# Values estimated by a neural network for possibly hypothetical materials (not calculations)

formula  method  remark  result
film of tetragonal MoB (001) on monoclinic Ga$_{2}$O$_{3}$ (100)  ML-r2SCAN+rVV10 with HSE06 band edges  this method failed a lab check  electron barrier 0.4 eV
non-crystalline W-Zr-Ta-O (cation ratio W:Zr:Ta = 64:31:5)  ML-r2SCAN+rVV10  a learned potential made the glass  density 5.5 g/cm³